Learned estimates of DFT results for real and hypothetical materials

With ML-r2SCAN meta-GGA, we obtain for amorphous Ni73Mo13Si14 (remark: a learned potential made the glass) an energy of formation of -0.10 eV/atom.